A fitted model's guesses for materials that may not exist.

Calculations on ScB3S6 in Ibam (temperature: 300) with ML-r2SCAN yield an average LTC at 300 K excluding isotope scattering, from r2SCAN Boltzmann transport calculations of 4.4 W/(m K).